Estimates for ideal, clean interfaces

I4/m Hf5Te4(110) on Cmcm HfSi2(010) / ML-r2SCAN+rVV10 / work of separation W_sep 2.2 J/m2